Estimates from a network trained on simulations for real and hypothetical materials.

* Ba2MgB2S6 (C2/m): ML-DFT-r2SCAN electronic permittivity 4.75
* Cs3GaO3 (P21/c): ML-DFT-r2SCAN electronic permittivity by r2SCAN 3.27
* KCrFe3Se6 (Pmc21): ML-DFT-r2SCAN electronic permittivity by r2SCAN 8.5
* MnAcGaF6 (P312): ML-r2SCAN+U and HSE06 electronic permittivity 2.36
* CaZr3F14 (C2): ML-DFT-HSE06 electronic permittivity 2.25
* Rb2ZrO3 (Cmcm): ML-DFT-HSE06 electronic permittivity 2.99
* La2MgO2Se2 (C2/m): ML-DFT-HSE06 electronic permittivity 5.25
* Tl3BiO3 (P213): ML-DFT-r2SCAN electronic permittivity 7.06
* Ba2Cu(BO3)2 (C2/m): ML-r2SCAN and HSE06 electronic permittivity 3.18
* Li2Ca8Si2SeS7 (P-1): ML-DFT-r2SCAN electronic permittivity by r2SCAN 5.46
* SrSc6Si3B6O24F2 (P3m1): ML-DFT-HSE06 electronic permittivity 3.10
* wakefieldite (YVO4): ML-DFT-r2SCAN electronic permittivity 3.97
* Na3Nd(CO3)3 (Ama2): ML-DFT-HSE06 electronic permittivity 2.48
* Ag2UO4 (I4/mmm): ML-DFT-HSE06 electronic permittivity 4.72
* CaSnP4O12 (C2/c): ML-DFT-HSE06 electronic permittivity 2.65
* Sr2PBr (R-3m): ML-DFT-r2SCAN electronic permittivity by r2SCAN 4.81
* NaBa3SiS3 (I-43m): ML-DFT-r2SCAN electronic permittivity by r2SCAN 5.20
* Mg3Si2O6(OH)2·2H2O (Cc): ML-DFT-r2SCAN electronic permittivity by r2SCAN 2.44
* Hf3Cu4Si2Se6O10 (C2): ML-DFT-r2SCAN electronic permittivity 7.46
* AmAlO3 (Imma): ML-DFT-HSE06 electronic permittivity 4.58
* Mg3H18C13S2O3 (P-1): ML-r2SCAN and r2SCAN+rVV10 electronic permittivity 2.78
* YSbO3 (P21/c): ML-DFT-r2SCAN electronic permittivity by r2SCAN 4.23
* CuSc5S8 (F-43m): ML-DFT-HSE06 electronic permittivity 6.23
* CaHg2O3 (P-62m): ML-DFT-r2SCAN electronic permittivity 4.83